Rough figures, taken from calculations and perturbed at random

compound & symmetry & system & theory & remark & result \\
\hline
diamond cubic Si & Fd-3m & Zn on Si's site & approximate hybrid DFT (HSE06) & at or just beyond a band edge in HSE06 & donor ionization energy (+/0) 1.62 eV \\
BN & F-43m & C on N's site next to C on N's site & approximate hybrid DFT (HSE06) & - & (-/2-) double acceptor level below the conduction band 3.27 eV \\
HfO2 & Pca21 & C on O's site next to Ti on Hf's site & approximate hybrid DFT (HSE06) & - & (2-/3-) triple acceptor level below the conduction band 1.26 eV \\
θ-Al2O3 & C2/m & F on O's site next to Mg on Al's site & approximate hybrid DFT (HSE06) & - & (0/2-) transition level below the conduction band 0.8 eV \\